Predictions of a model fitted to DFT for materials that may not exist (not simulated directly).

crystal, space group, case, theory, remark, result
Fe2P-structured Pd2Si (0001)/RuAl (110) interface, -, -, ML-r²SCAN+rVV10, this method failed a lab check, separation work 3.33 J/m²
radium vanadium oxide Ra3V4O13, "C2/c, no. 15", -, ML-r2SCAN, -, modulus of rigidity 15.8 GPa
La2Mg4TlSbTe7(1 1 -1), "P1, no. 1", -, ML-r²SCAN+rVV10, -, specific surface energy 0.48 J/m²
non-crystalline Ta0.42Si0.42Hf0.16O0.88N0.88, -, -, ML-r²SCAN with HSE06's shift, a learned potential made the glass; this method failed a lab check, estimated Tauc band gap 3.42 eV
La5Pd2Al4, Pbam, -, ML-r2SCAN, -, plasma energy ħω_p 2.34 eV
monolayer PtTe2 on Nb(100), -, -, ML-r²SCAN+rVV10, -, unrelaxed work of separation W_sep 3.28 J/m²
lanthanum protactinium selenide LaPa3Se4, "Pm-3m, no. 221", -, ML-r²SCAN+rVV10, -, plasma energy ħω_p 4.37 eV
AgNaGaAlTe4, I-4, temperature: 300, ML-r²SCAN+rVV10, -, "average lattice thermal conductivity κL at 300 K without isotope scattering (Boltzmann transport equation, r2SCAN) 0.84 W/mK"
titanium tin oxide Ti4Sn2O9, "P321, no. 150", -, ML-r2SCAN, without LO-TO splitting, highest phonon wavenumber at q = 0 (without LO–TO splitting) 737 cm^-1
Ca3ZnGe4SeO11, "R3m, no. 160", "neutral vacancy on the selenium sublattice (V_{Se}), Se-rich", ML-r2SCAN, -, formation enthalpy 2.15 eV
"β-Ga2O3/β-(AlxGa1−x)2O3 (x = 0.625), (010) orientation, at the in-plane lattice constant of β-Al0.5In0.25Ga1.25O3", -, -, an ML model of a dielectric-dependent hybrid with spin–orbit coupling, this method failed a lab check, hole barrier from β-Ga2O3 into β-Al1.25Ga0.75O3 0.07 eV
Pd-terminated delafossite-structured PdCoO2 (0001)/Au (111) interface, -, -, ML-r²SCAN+rVV10, this method failed a lab check, separation work 3.43 J/m²
AlIn2FeAg4O8, "P-1, no. 2", -, "ML-r²SCAN, without spin-orbit coupling, over all directions", -, me* 0.46 m_e
barium copper oxide BaCu2O3, "Cmmm, no. 65", -, ML-r2SCAN, without LO-TO splitting, highest phonon wavenumber at q = 0 (without LO–TO splitting) 580 cm^-1
lanthanum zinc antimonide La5Zn2Sb, "I4/mcm, no. 140", -, ML-r2SCAN, -, plasma energy ħω_p 1.90 eV
Fm-3m Li2O (111)/F-43m BN (110) junction, -, -, ML-r²SCAN+rVV10 with HSE06 band edges, -, hole barrier from Li2O into BN 1.28 eV
Y6Ge3SeO2, "C2/m, no. 12", "germanium–yttrium anti-site defect pair, charge: 0", ML-r2SCAN, -, defect formation energy E_form of a closely spaced antisite pair 7.15 eV
largely disordered CaOs on Al2O3, -, -, ML-r2SCAN, a learned potential made the glass, unrelaxed work of separation 3.57 J/m²
Pm-3m KMnF3 (110)/Ia-3 Lu2O3 (110), -, -, ML-r²SCAN+rVV10, this method failed a lab check, ideal work of separation (W_sep) 1.29 J/m²
non-crystalline Si0.46B0.41La0.13O0.81N0.61, -, -, ML-r²SCAN+rVV10, a learned potential made the glass, modulus of elasticity 94 GPa
strontium nickel oxide SrNiO2, "P212121, no. 19", "migration of the strontium vacancy, ion charge: 2, path: the easiest", ML-r²SCAN on a learned potential's paths, -, migration energy barrier 1.16 eV
Pb2US4I, "C2/m, no. 12", -, ML-r²SCAN+rVV10, without LO-TO splitting, highest phonon wavenumber at q = 0 (without LO–TO splitting) 329 cm^-1
Zn2Si10Ru3, "Ima2, no. 46", at 300 K, ML-r2SCAN, -, monoisotopic lattice thermal conductivity 5.1 W/mK
"InxGa1−xAs (x = 0.5)/InxGa1−xAs (x = 0.75), (001) orientation, at the in-plane lattice constant of GaAs", -, -, ML-HSE06 with spin–orbit coupling, this method failed a lab check, electron barrier from In0.5Ga0.5As into In0.75Ga0.25As -0.18 eV
praseodymium scandium zinc nitride Pr2ScZnN6, "P21/c, no. 14", -, ML-r²SCAN+U+rVV10, -, ΔEf -1.04 eV/atom
zinc scandium ruthenium oxide ZnScRuO4, "Imma, no. 74", -, ML-r2SCAN, without LO-TO splitting, highest phonon wavenumber at q = 0 (without LO–TO splitting) 649 cm^-1
ReB2 contact on Ga2AsP (001), -, -, ML-r²SCAN with HSE06 band edges, this method failed a lab check, electron Schottky barrier 0.99 eV
amorphous Ge33Mg24Se34S9, -, -, ML-HSE06, a learned potential made the glass, estimated energy gap excluding band tails 2.33 eV
radium palladium oxide RaPdO2, "Cmcm, no. 63", -, ML-HSE06, -, estimated band-gap energy 2.44 eV
tantalum monosulfide (TaS), "P-6m2, no. 187", (20-21) surface, ML-r²SCAN+rVV10, -, specific surface energy 1.13 J/m²
Au2O(TeO3)2, "Pba2, no. 32", gold interstitial (Au_{i}), ML-r²SCAN+rVV10 with HSE06 band edges, further charges may be stable, acceptor level (0/-) above Ev 2.35 eV
Cs2La2US6, C2/m, -, ML-r²SCAN+rVV10, -, me* 10.5 m_e